| crystal | symmetry | functional | estimated band gap [eV] |
|---|---|---|---|
| GaMgKF₆ | Imma | ML-r²SCAN+rVV10 | 6.71 |
| SnAg₂SbTe₈ | Cmcm | ML-rev-vdW-DF2 | 0.00 |